compound & symmetry & system & functional & remark & result \\
\hline
Ba1 Pt2 S3 & P41212, No. 92 & N-on-S substitution, growth conditions giving the lowest defect formation energy & ML-r2SCAN with HSE06 band edges & further charges may be stable & formation energy for EF in the middle of the band gap 2.60 eV \\
Sr5Al2Sb6 & Pnma & C on Sb's site, in the growth that favours it most & ML-r2SCAN+rVV10 with HSE06 band edges & further charges may be stable & formation energy for EF in the middle of the band gap 2.87 eV \\
Cu1 F5 Y1 & Imma, No. 74 & Co-on-Cu substitution, growth conditions giving the lowest defect formation energy & ML-r2SCAN with HSE06 band edges & further charges may be stable & formation energy for EF in the middle of the band gap 0.41 eV \\
Pr3Sm3MgTe10 & Pnma & Sb on Te's site & an ML model of the study of a defect (r2SCAN+rVV10, against HSE06's band edges, with one trapped carrier's self-interaction removed) & further charges may be stable & defect formation energy for a midgap Fermi level, minimized over the allowed atomic chemical potentials 0.79 eV \\
O25 P6 Si5 & R-3, No. 148 & Li in an interstitial position, growth conditions giving the lowest defect formation energy & ML-r2SCAN with HSE06 band edges & further charges may be stable & formation energy for EF in the middle of the band gap 0.91 eV \\
Sr4Be4Ge19 & I-43m & Al on Ge's site & an ML model of the study of a defect (r2SCAN, against HSE06's band edges) & further charges may be stable & defect formation energy for a midgap Fermi level, minimized over the allowed atomic chemical potentials 0.21 eV \\
Li3TaTe4 & I-42m & Li vacancy, in the growth that favours it most & ML-r2SCAN+rVV10 with HSE06 band edges & further charges may be stable & formation energy for EF in the middle of the band gap 0.52 eV \\
Ge1 In4 S4 & Pa-3, No. 205 & H in an interstitial position & an ML model of the study of a defect (r2SCAN, against HSE06's band edges) & further charges may be stable & defect formation energy for a midgap Fermi level, minimized over the allowed atomic chemical potentials 0.75 eV \\
Ag1 S8 Sc5 & F-43m, No. 216 & Mg-on-Sc substitution, growth conditions giving the lowest defect formation energy & ML-r2SCAN with HSE06 band edges & further charges may be stable & formation energy for EF in the middle of the band gap 0.12 eV \\
VTe2 & P63/mmc & interstitial H, in the growth that favours it most & ML-r2SCAN+rVV10 with HSE06 band edges & further charges may be stable & formation energy for EF in the middle of the band gap 1.24 eV \\
Ba3In2As4 & C2/c & As on In's site, in the growth that favours it most & ML-r2SCAN+rVV10 with HSE06 band edges & further charges may be stable & formation energy for EF in the middle of the band gap 0.97 eV \\
Ge1 Mg1 O6 Te1 & P312, No. 149 & O self-interstitial, growth conditions giving the lowest defect formation energy & ML-r2SCAN with HSE06 band edges & further charges may be stable & formation energy for EF in the middle of the band gap 3.75 eV \\
Br4 Cl8 K6 Pd3 & Amm2, No. 38 & S-on-Cl substitution & an ML model of the study of a defect (r2SCAN+rVV10, against HSE06's band edges) & further charges may be stable & defect formation energy for a midgap Fermi level, minimized over the allowed atomic chemical potentials 2.23 eV \\
In2AlSb3 & I-4m2 & C on Sb's site, in the growth that favours it most & ML-r2SCAN+rVV10 with HSE06 band edges & further charges may be stable & formation energy for EF in the middle of the band gap 2.45 eV \\
Hg1 Mg1 Se4 Zn2 & I-42m, No. 121 & H in an interstitial position & an ML model of the study of a defect (r2SCAN+rVV10, against HSE06's band edges) & further charges may be stable & defect formation energy for a midgap Fermi level, minimized over the allowed atomic chemical potentials 1.43 eV \\
InGeSe3 & C2/m & F on Se's site, in the growth that favours it most & ML-r2SCAN+rVV10 with HSE06 band edges & further charges may be stable & formation energy for EF in the middle of the band gap 0.58 eV \\